Properties predicted by machine learning for known or invented materials (not calculations):

orthorhombic Ag3PSe4 (010) deposited on hexagonal CaIn2P2 (0001) / ML-r2SCAN+rVV10 with HSE06 band edges / valence band offset ΔEv (positive if lower in the substrate): -0.69 eV
monolayer WSSe (Se side down) on TaC(100) / ML-r2SCAN+rVV10 with HSE06 band edges (remark: this method failed a lab check) / n-type Schottky barrier: 0.45 eV
a-Zn0.9Tb0.1O1.05/ML MoS2 / ML-r2SCAN with hybrid band edges (remark: a learned potential made the glass; this method failed a lab check; 4f levels left out) / conduction band offset (insulator minus the semiconductor): 0.78 eV
Sr3ScNO7 [#107] / ML-HSE06 / ε∞: 3.30
Pt5InP [#123] / ML-PBEsol+SOC / electron-phonon resistivity at 300 K: 19.7 μΩ·cm
ScTlC2S3O3 [P3m1] / ML-r2SCAN / modulus of rigidity: 9.6 GPa
trigonal MgI2 (0001) on cubic Si (100), fit 2 / ML-r2SCAN+rVV10 (remark: this method failed a lab check) / interfacial work of separation: 0.23 J m⁻²
ordered Mg0.75Zn0.25O [#215], substitutional lithium impurity at the zinc site / ML-HSE06 (remark: further charges may be stable) / acceptor ionization energy (0/1-): 1.08 eV
Pnma Cr3C(010) on Fm-3m NaBr(100) / ML-r2SCAN+rVV10 with HSE06 band edges (remark: this method failed a lab check) / n-type Schottky barrier: 0.75 eV
C7H5AgN4 [#14] / ML-r2SCAN+rVV10 / effective mass of electrons: 3.8 m_e
ordered In1.5Ga0.5AlZn2Si5Te5 [#12] / ML-r2SCAN+rVV10 / bulk elastic modulus: 39.9 GPa
CuGaTeSe [#9], substitutional magnesium impurity at the gallium site, Δμ at the growth limit of lowest defect ΔHf / ML-r2SCAN with HSE06 band edges (remark: further charges may be stable) / defect formation energy with EF halfway between the VBM and CBM: 0.27 eV
glassy Ti–Y–Si–O (18 at.% Ti, 12 at.% Y, 5.3 at.% Si and 64.7 at.% O) / ML-r2SCAN (remark: a learned potential made the glass) / formation energy E_f: -3.23 eV atom⁻¹
Sm3Mg3ZrSi4P [#59] / ML-r2SCAN / electron-phonon resistivity at 300 K: 48 μΩ·cm
C6H8BrNO [P21/c], O vacancy / ML-DD-RSH-CAM (remark: further charges may be stable) / charge-state transition level (1+/0) referenced to the VBM: 1.34 eV
AgZn2InS4 [Cm] / ML-G0W0 with spin-orbit coupling / estimated band-gap energy: 1.72 eV